Calculated results with some random noise added

When F on O's site next to a vacancy of O in monoclinic HfO2 (P21/c) is calculated with approximate HSE06 (remark: at or just beyond a band edge in HSE06), the transition level above valence band (-2/-3) is 5.73 eV.